Estimates, from a fitted model

compound | ML-estimated bandgap [eV]
InVSr2O6: 2.63
As0.8P0.2: 0.36
tetragonal Ba0.2Sr1.8ZnWO6 (I4/m): 3.65
Fe2SeI2O11: 2.37
cubic AlCsS2 (Fd-3m): 4.64
Er4Zr(SO)4: 2.26
orthorhombic Ti0.24Fe2Te0.76O5 (Cmcm): 2.37
Ba1.8Sr0.2InBiSe5: 1.80